Estimated by a model fitted to DFT

ML-r2SCAN+rVV10 predicts that Pd(111) on Mo2B(101) (CuAl2 structure) (remark: this method has passed no lab check, and failed one on pairs that react) has a work of separation of 4.5 J/m^2.
ML-r2SCAN+rVV10 predicts that a fluorite-type PtIn2(111)/fcc Pt(111) junction has a work of separation of 2.8 J/m^2.
ML-r2SCAN+rVV10 gives a cubic LuMg(100)/trigonal Si3N4(10-10) junction (remark: this method failed a lab check: work of separation) a work of separation of 3.3 J/m^2.
ML-r2SCAN+rVV10 gives a tetragonal Zr3Si(100)/CsCl-type HoHg(110) junction a work of separation of 2.7 J/m^2.